Estimates for ideal, clean interfaces

MgPd (110) (Pm-3m) deposited on PtAs2 (110) (Pa-3) was studied in ML-predicted r²SCAN+rVV10 (remark: this method failed a lab check: work of separation), where its work of separation equals 2.17 J/m².

Within ML-predicted r²SCAN+rVV10, ScPt3 (111) (Pm-3m) deposited on Hf3Al3C5 (0001) (P63/mmc) is found to have a work of separation of 4.28 J/m².

Within ML-predicted r²SCAN+rVV10, Li (100) (Im-3m) deposited on TiSi2 (010) (Fddd) is found to have a work of separation of 1.87 J/m².

Within ML-predicted r²SCAN+rVV10, Ti2C (111) (Fd-3m) deposited on Yb (110) (Fm-3m) is found to have a work of separation of 2.18 J/m².

Within ML-predicted r²SCAN+rVV10, TaB (010) (Cmcm) deposited on HoHg (100) (Pm-3m) is found to have a work of separation of 3.81 J/m².

TaO2 (110) (P42/mnm) deposited on ZrTe (10-10) (P-6m2) was studied in ML-predicted r²SCAN+rVV10, where its work of separation equals 0.48 J/m².

LaCd (110) (Pm-3m) deposited on FePt (001) (P4/mmm) was studied in ML-predicted r²SCAN+rVV10, where its work of separation equals 3.21 J/m².

P6/mmm VB2(10-12) on Im-3m Ir3Ge7(110) was studied in ML-predicted r²SCAN+rVV10, where its work of separation equals 3.35 J/m².

Within ML-predicted r²SCAN+rVV10, W2C (010) (Pbcn) deposited on Co (10-11) (P63/mmc) is found to have a work of separation of 4.65 J/m².

Within ML-predicted r²SCAN+rVV10, NbPd3 (001) (I4/mmm) deposited on TmMg (110) (Pm-3m) is found to have a work of separation of 3.79 J/m².

MoP2 (010) (Cmc21) deposited on Ba2ZnAs2 (110) (Ibam) was studied in ML-predicted r²SCAN+rVV10 (remark: this method failed a lab check: work of separation), where its work of separation equals 0.83 J/m².

P63/mmc Hf3Al3C5(0001) on P21/c Bi2O3(010) was studied in ML-predicted r²SCAN+rVV10 (remark: this method failed a lab check: work of separation), where its work of separation equals 1.42 J/m².

Within ML-predicted r²SCAN+rVV10, RbTmO2 (0001) (R-3m) deposited on Mg2Si (111) (Fm-3m) is found to have a work of separation of 0.26 J/m².

Within ML-predicted r²SCAN+rVV10, YbHg (111) (Pm-3m) deposited on Ir3Ge7 (110) (Im-3m) is found to have a work of separation of 2.2 J/m².

Within ML-predicted r²SCAN+rVV10, P63/mmc PtSb(10-10) on P42/ncm AuBr(001) (remark: this method failed a lab check: work of separation) is found to have a work of separation of 0.3 J/m².

Sc3InN (100) (Pm-3m) deposited on Ni3P (110) (I-4) was studied in ML-predicted r²SCAN+rVV10, where its work of separation equals 3.08 J/m².